1. rhombohedral Bi (R-3m), Cl in dilute solid solution: ML-r2SCAN+rVV10 solution energy referenced to the solute's elemental chemical potential -0.1 eV
2. tetragonal Ge (I4/mmm), Mg in dilute solid solution: ML-DFT (r2SCAN) solution energy referenced to the solute's elemental chemical potential 0.4 eV
3. Au (P63/mmc), dilute Pd solute: ML-DFT (r2SCAN) solution energy referenced to the solute's elemental chemical potential -0.2 eV
4. cubic Rh (Fm-3m), W in dilute solid solution: ML-DFT (r2SCAN) solution energy referenced to the solute's elemental chemical potential -1.1 eV